Approximate values from a learned model for possibly hypothetical materials (not calculations).

CaGe₈O₁₆Sr (space group P-3, no. 147), at 300 K / ML-r2SCAN+U / mode-heat-capacity-weighted average anharmonic linewidth as a percentage of frequency 3.80